| compound | space group | case | method | remark | result |
|---|---|---|---|---|---|
| YSe(100) (Fm-3m) deposited on Ca4Bi2O(001) (I4/mmm) | - | - | ML-r2SCAN+rVV10 with HSE06 band edges | this method failed a lab check | n-type barrier height 0.22 eV |
| YMg2Cu2 | I4/mmm | - | ML-DFT (r2SCAN) | - | ΔEf -0.12 eV/atom |
| CsBeScSe3 | Cmcm | at 300 kelvin | ML-r2SCAN+rVV10 | - | lattice contribution to thermal conductivity in the isotopically pure limit 2.40 W/m·K |
| MgRh on InGaAs2(001) | - | - | ML-DFT (r2SCAN) | - | interfacial energy γ 0.15 J m⁻² |
| Y5Ge3(10-10) (P6_3/mcm) covered by Pb(110) (Fm-3m) | - | - | ML-r2SCAN+rVV10 | this method failed a lab check | work of separation 1.94 J m⁻² |
| HfSi(210) (Pnma) deposited on Te(10-10) (P3_121) | - | - | ML-r2SCAN+rVV10 with HSE06 band edges | this method failed a lab check | n-type barrier height 0.36 eV |
| amorphous Ta70As15Zn15 oxide | - | - | ML-r2SCAN+rVV10 | a learned potential made the glass | formation energy per atom (E_form) -2.68 eV/atom |
| SrLa8MgSi6O26 | P3 | - | ML-DFT (r2SCAN) | - | elastic shear modulus 58 GPa |